ML estimates (not simulated directly):

With ML-r2SCAN, we obtain for ordered Sr0.5Ca0.5SnTeO6 (P312, #149) an isotopically pure average lattice thermal conductivity at 300 K (r2SCAN, BTE) of 6 W/(m·K).
With ML-r2SCAN, we obtain for MgBa2WO6 (R3) (at 300 K) a κ_L (isotopically pure) of 4 W/(m·K).
With ML-r²SCAN+U, we obtain for Mn2Be4TeO8 (P-3m1, #164) (T/K = 300) a κ_L (isotopically pure) of 15 W/(m·K).
With ML-r²SCAN+rVV10, we obtain for Rb2NaInP2 (Ibam, #72) (T/K = 300) a κ_L (isotopically pure) of 1.9 W/(m·K).
Calculations on SrCaCdSbAs (Cmc21, #36) (T/K = 300) with ML-r²SCAN+rVV10 yield a κ_L (isotopically pure) of 1.7 W/(m·K).
Calculations on La7SmFe8O24 (R3c, #161) (T/K = 300) with ML-r²SCAN+U yield a κ_L (isotopically pure) of 2.5 W/(m·K).
With ML-r²SCAN+U, we obtain for TiNb2O4 (Fd-3m, #227) (T/K = 300) a κ_L (isotopically pure) of 23 W/(m·K).
With ML-r2SCAN, we obtain for Ba3MoO6 (R-3) (at 300 K) a κ_L (isotopically pure) of 2.7 W/(m·K).
Calculations on Pt2ZnSiSe3S (P21/c, #14) (T/K = 300) with ML-r2SCAN yield a κ_L (isotopically pure) of 7 W/(m·K).
With ML-r²SCAN+rVV10, we obtain for Al2SiTe (I-42d, #122) (temperature: 300) an isotopically pure average lattice thermal conductivity at 300 K (r2SCAN, BTE) of 18 W/(m·K).
With ML-r2SCAN, we obtain for MgCu2Si3S9O36 (P-1, #2) (T/K = 300) a κ_L (isotopically pure) of 1.5 W/(m·K).
With ML-r²SCAN+rVV10, we obtain for Al2Ga4Pb3S12 (I-42d, #122) an isotopically pure average lattice thermal conductivity at 300 K (r2SCAN, BTE) of 0.5 W/(m·K).
Calculations on Ca2CdZnS4 (I-42m) with ML-r2SCAN yield an isotopically pure average lattice thermal conductivity at 300 K (r2SCAN, BTE) of 4 W/(m·K).
With ML-r²SCAN+rVV10, we obtain for Sr2CaAs2 (Cmc21) an isotopically pure average lattice thermal conductivity at 300 K (r2SCAN, BTE) of 1.7 W/(m·K).
With ML-r²SCAN+U, we obtain for CuCo4O5 (P-1) (at 300 K) a κ_L (isotopically pure) of 9 W/(m·K).
With ML-r2SCAN, we obtain for Tb3ScO6 (R-3, #148) an isotopically pure average lattice thermal conductivity at 300 K (r2SCAN, BTE) of 11 W/(m·K).
Calculations on ordered Cs0.75K2.25BAs2 (P1, #1) (T/K = 300) with ML-r²SCAN+rVV10 yield a κ_L (isotopically pure) of 0.4 W/(m·K).
Calculations on Zn3Ge2Se11 (Amm2) (at 300 K) with ML-r²SCAN+rVV10 yield a κ_L (isotopically pure) of 1.3 W/(m·K).
Calculations on K2ZnGe (P2/c, #13) (temperature: 300) with ML-r2SCAN yield an isotopically pure average lattice thermal conductivity at 300 K (r2SCAN, BTE) of 0.9 W/(m·K).
With ML-r2SCAN, we obtain for Al6MgGe2S14 (P1, #1) (T/K = 300) a κ_L (isotopically pure) of 6 W/(m·K).
Calculations on In3PS8 (R-3m, #166) (T/K = 300) with ML-r²SCAN+rVV10 yield a κ_L (isotopically pure) of 4 W/(m·K).
Calculations on LaAs7O19 (P1, #1) (temperature: 300) with ML-r2SCAN yield an isotopically pure average lattice thermal conductivity at 300 K (r2SCAN, BTE) of 2.9 W/(m·K).
With ML-r2SCAN, we obtain for IrS2Cl (C2/m, #12) (T/K = 300) a κ_L (isotopically pure) of 22 W/(m·K).
Calculations on Tb2MgS4 (Pca21, #29) (T/K = 300) with ML-r2SCAN yield a κ_L (isotopically pure) of 2.4 W/(m·K).